the Ag(100)/WSSe monolayer (Se side down) junction was studied in ML-r2SCAN+rVV10 with HSE06 band edges (remark: this method failed a lab check), where its barrier height ΦBn equals 0.8 eV.
Within ML-r2SCAN+rVV10 with HSE06 band edges, monolayer SnSe2 on In(101) (remark: this method failed a lab check) is found to have a barrier height ΦBn of 0.0 eV.
the Pd(100)/GeSe monolayer junction was studied in ML-r2SCAN+rVV10 with HSE06 band edges (remark: this method failed a lab check), where its barrier height ΦBn equals 0.8 eV.
Within ML-r2SCAN+rVV10 with HSE06 band edges, monolayer PtSe2 on RhTe2 (remark: this method failed a lab check) is found to have a barrier height ΦBn of 0.8 eV.
the Cu(111)/SnO monolayer junction was studied in ML-r2SCAN+rVV10 with HSE06 band edges (remark: this method failed a lab check), where its barrier height ΦBn equals 1.5 eV.
Within ML-r2SCAN+rVV10 with HSE06 band edges, the Rh(111)/phosphorene monolayer junction (remark: this method failed a lab check) is found to have a barrier height ΦBn of 0.5 eV.
the Ag(110)/BiOI monolayer junction was studied in ML-r2SCAN+rVV10 with HSE06 band edges (remark: this method failed a lab check), where its barrier height ΦBn equals -0.6 eV.
the Cd(10-10)/TiS3 monolayer junction was studied in ML-r2SCAN+rVV10 with HSE06 band edges (remark: this method failed a lab check), where its barrier height ΦBn equals 0.2 eV.
Within ML-r2SCAN+rVV10 with HSE06 band edges, the Pt(111)/ZrNCl monolayer junction (remark: this method failed a lab check) is found to have a barrier height ΦBn of 0.6 eV.
the Co(10-10)/arsenene monolayer junction was studied in ML-r2SCAN+rVV10 with HSE06 band edges (remark: this method failed a lab check), where its barrier height ΦBn equals 0.8 eV.
Within ML-r2SCAN+rVV10 with HSE06 band edges, the AuIn2(111)/BiOI monolayer junction (remark: this method failed a lab check) is found to have a barrier height ΦBn of -0.4 eV.
monolayer MoTe2 on Ni(111) was studied in ML-r2SCAN+rVV10 with HSE06 band edges (remark: this method failed a lab check), where its barrier height ΦBn equals 0.7 eV.
the NiSi2(110)/Sb2Te3 monolayer junction was studied in ML-r2SCAN+rVV10 with HSE06 band edges (remark: this method failed a lab check), where its barrier height ΦBn equals -0.1 eV.
Within ML-r2SCAN+rVV10 with HSE06 band edges, the Ti2CCl2/GaS monolayer junction (remark: this method failed a lab check) is found to have a barrier height ΦBn of 1.1 eV.
Within ML-r2SCAN+rVV10 with HSE06 band edges, the Cd(10-10)/PdSe2 monolayer junction (remark: this method failed a lab check) is found to have a barrier height ΦBn of 0.7 eV.
monolayer α-In2Se3 (octahedral In down) on NbS2 was studied in ML-r2SCAN+rVV10 with HSE06 band edges (remark: this method failed a lab check), where its barrier height ΦBn equals 0.7 eV.
Within ML-r2SCAN+rVV10 with HSE06 band edges, monolayer MoSe2 on CoSi2(111) (remark: this method failed a lab check) is found to have a barrier height ΦBn of 1.2 eV.
Within ML-r2SCAN+rVV10 with HSE06 band edges, the Pb(110)/GaS monolayer junction (remark: this method failed a lab check) is found to have a barrier height ΦBn of 0.4 eV.
Within ML-r2SCAN+rVV10 with HSE06 band edges, the Sc(0001)/HfS2 monolayer junction (remark: this method failed a lab check) is found to have a barrier height ΦBn of 0.3 eV.
the IrTe2/HfSe2 monolayer junction was studied in ML-r2SCAN+rVV10 with HSE06 band edges (remark: this method failed a lab check), where its barrier height ΦBn equals 0.3 eV.
the PdBi2/phosphorene monolayer junction was studied in ML-r2SCAN+rVV10 with HSE06 band edges (remark: this method failed a lab check), where its barrier height ΦBn equals 0.3 eV.
the PtTe/BiOBr monolayer junction was studied in ML-r2SCAN+rVV10 with HSE06 band edges (remark: this method failed a lab check), where its barrier height ΦBn equals 0.0 eV.
the Td-MoTe2/WSi2N4 monolayer junction was studied in ML-r2SCAN+rVV10 with HSE06 band edges (remark: this method failed a lab check), where its barrier height ΦBn equals 1.7 eV.
monolayer ZrS3 on PdBi2 was studied in ML-r2SCAN+rVV10 with HSE06 band edges (remark: this method failed a lab check), where its barrier height ΦBn equals 0.1 eV.
Within ML-r2SCAN+rVV10 with HSE06 band edges, the ZrSiSe/BiOBr monolayer junction (remark: this method failed a lab check) is found to have a barrier height ΦBn of 0.1 eV.
monolayer GeSe on CoSi2(111) was studied in ML-r2SCAN+rVV10 with HSE06 band edges (remark: this method failed a lab check), where its barrier height ΦBn equals 1.2 eV.
Within ML-r2SCAN+rVV10 with HSE06 band edges, monolayer GaTe on Ni(100) (remark: this method failed a lab check) is found to have a barrier height ΦBn of 0.8 eV.
Within ML-r2SCAN+rVV10 with HSE06 band edges, the Au(100)/α-In2Se3 monolayer (octahedral In down) junction (remark: this method failed a lab check) is found to have a barrier height ΦBn of -0.4 eV.
the Pd(110)/HfSe2 monolayer junction was studied in ML-r2SCAN+rVV10 with HSE06 band edges (remark: this method failed a lab check), where its barrier height ΦBn equals 0.4 eV.
Within ML-r2SCAN+rVV10 with HSE06 band edges, the In(001)/Bi2Te3 monolayer junction (remark: this method failed a lab check) is found to have a barrier height ΦBn of -0.7 eV.
Within ML-r2SCAN+rVV10 with HSE06 band edges, the Ni(100)/BiOI monolayer junction (remark: this method failed a lab check) is found to have a barrier height ΦBn of -0.5 eV.
the In(001)/HfSe2 monolayer junction was studied in ML-r2SCAN+rVV10 with HSE06 band edges (remark: this method failed a lab check), where its barrier height ΦBn equals 0.2 eV.